Machine-learning estimates, not calculations

| Compound | Space group | Case | Method | Result |
|---|---|---|---|---|
| β-Ga2O3 | - | substitutional indium on the gallium site neighboring substitutional copper on the gallium site | ML-predicted hybrid DFT (HSE06) | binding energy E_b (neutral defects, > 0 is attractive) 0.05 eV |
| hexagonal GaN | - | lithium interstitial defect neighboring substitutional lanthanum on the gallium site | estimated hybrid DFT (HSE06) | binding energy E_b ((La_Ga–Li_i)• from La_Ga× + Li_i•, > 0 is attractive) 0.19 eV |
| rutile SnO2 | - | substitutional silicon on the oxygen site neighboring substitutional indium on the tin site | estimated hybrid DFT (HSE06) | binding energy E_b ((In_Sn–Si_O)× from In_Sn′ + Si_O•, > 0 is attractive) 1.07 eV |
| C | Fd-3m | Sc on C's site next to Si on C's site | ML-predicted hybrid DFT (HSE06) | binding energy E_b ((Sc_C–Si_C)• from Sc_C• + Si_C×, > 0 is attractive) 1.49 eV |
| 4H-SiC | - | substitutional sulfur on the carbon site neighboring substitutional potassium on the carbon site | ML-estimated hybrid DFT (HSE06) | binding energy E_b (n-type limit, E_F = E_c, > 0 is attractive) 1.37 eV |
| 2H-MoS2 | P6_3/mmc | manganese interstitial defect neighboring a fluorine interstitial defect | ML-predicted hybrid DFT (HSE06) | binding energy E_b ((F_i–Mn_i)× from F_i′ + Mn_i•, > 0 is attractive) 0.61 eV |
| cubic Y2O3 | - | substitutional sulfur on the oxygen site neighboring substitutional niobium on the yttrium site | estimated hybrid DFT (HSE06) | binding energy E_b (n-type limit, E_F = E_c, > 0 is attractive) 0.89 eV |
| Ge-I | - | fluorine interstitial defect neighboring a chlorine interstitial defect | ML-predicted hybrid DFT (HSE06) | binding energy E_b (p-type limit, E_F = E_v, > 0 is attractive) 0.56 eV |
| diamond cubic Si | Fd-3m | carbon interstitial defect neighboring substitutional silver | ML-estimated hybrid DFT (HSE06) | binding energy E_b (p-type limit, E_F = E_v, > 0 is attractive) 1.21 eV |
| cubic BN | - | lithium interstitial defect neighboring substitutional iodine on the nitrogen site | ML-hybrid DFT (HSE06) | binding energy E_b ((I_N–Li_i)× from I_N× + Li_i×, > 0 is attractive) 2.07 eV |
| rutile GeO2 | P4_2/mnm | substitutional tellurium on the oxygen site neighboring substitutional antimony on the germanium site | ML-predicted hybrid DFT (HSE06) | binding energy E_b (neutral defects, > 0 is attractive) -0.03 eV |
| hexagonal La2O3 | P-3m1 | manganese interstitial defect neighboring substitutional potassium on the lanthanum site | ML-estimated hybrid DFT (HSE06) | binding energy E_b ((K_La–Mn_i)•••• from K_La× + Mn_i••••, > 0 is attractive) 1.22 eV |